Provenance: each value below was estimated by a machine-learned model emulating the named method, and none was calculated or measured. Some random noise has been added.

Within the estimated DFT-HSE06 approximation, the binding energy (positive if they attract) (between neutral defects) for a pair made of a N monovacancy and Al-site Ba in wurtzite aluminum nitride takes the value 6.27 eV.
The value we adopt for the estimated DFT-HSE06 total binding energy of the C3BV cluster in diamond-cubic Ge (Fd-3m) (remark: all defects neutral) is 0.7 eV.
Note that the estimated DFT-HSE06 E_bind (positive = bound) for neutral defects for Pd on Ge's site next to interstitial S in zinc-blende SiGe (F-43m, an ordered alloy) is about 1.2 eV.
With estimated DFT-HSE06, the total vacancy-dopant binding energy for a vacant site bordered by one As and three C in substitutional positions in diamond cubic Si (remark: all defects neutral) is 3.2 eV.
The value we adopt for the estimated DFT-HSE06 binding energy for neutral defects (isolated defects minus complex) of a pair made of a Sb monovacancy and an In substitutional on Ga (V_Sb–In_Ga) in GaSb is about 1.1 eV.
When the S interstitial at an interface site in the RhSi/Si(110) stack (remark: an idealized interface) is treated with estimated DFT-r2SCAN, the interfacial dopant segregation energy is about -1.9 eV.
The estimated DFT-HSE06 result for the cumulative binding energy of a vacancy with one Al and three Bi on neighbouring lattice sites in Si-I (remark: all defects neutral) is 6.7 eV.
Density functional theory with estimated DFT-HSE06 puts the association energy (neutral pair from neutral constituents, > 0 is attractive) for a substitutional ruthenium impurity at the yttrium site neighboring a vacancy on the yttrium sublattice in cubic Y2O3 (Ia-3, cubic) at 1.8 eV.
The predicted dopant segregation energy for interstitial Mn at the interface between TaV₂ and Si(110) (remark: an idealized interface), using estimated DFT-r2SCAN, is -4.1 eV.
This section concerns B on the Ge sublattice at the interface that Ge(001) forms with Cr (remark: an idealized interface), whose segregation energy per dopant atom in estimated DFT-r2SCAN is -0.56 eV.
In the case of the a-Ti₀.₈Si₀.₂O₂/SiGe(001) heterointerface hosting one Sc atom in an interstitial position (remark: an idealized interface; a learned potential made the glass), the bulk-to-interface transfer energy (dopant energy at the best interface site minus that in the semiconductor) from estimated DFT-r2SCAN is about -5.1 eV.
For Bi substituting for Si at an interface site in the Er₅Si₃/Si(111) stack (remark: an idealized interface), we find the estimated DFT-r2SCAN energy of segregation (dopant at the optimal interface site minus dopant in the semiconductor) to be -2.5 eV.
Modelling the Se(Si)-N(i) associate in diamond cubic Si with estimated DFT-HSE06, one finds that the binding energy (positive if they attract) (between neutral defects) is 1.12 eV.
With estimated DFT-r2SCAN, the relaxed separation energy per unit area for the Au(001)/SnO₂(100) (rutile type) interface with 5.5e14 atoms/cm² of F (remark: not checked against measurements) is 1.5 J/m2.
For reference, the estimated DFT-r2SCAN relaxed adhesion energy (work per area to split the interface, minimized over which surface keeps the impurity) for an overlayer of Cu(111) on TiN(001) (rock salt type) with B at 3/4 monolayer coverage at the buried interface (remark: not checked against measurements) is 1.5 J/m2.
The entry for the gold-tungsten pair (Au_La–W_i) in hexagonal La2O3 (P-3m1) records the estimated DFT-HSE06 binding energy (neutral defects, positive means attraction) as 6.23 eV.
If you need the binding energy (positive if they attract) (between neutral defects) for a defect pair of a niobium substitutional on gallium and a magnesium substitutional on gallium (NbGa–MgGa) in GaP, estimated DFT-HSE06 gives 2.3 eV.
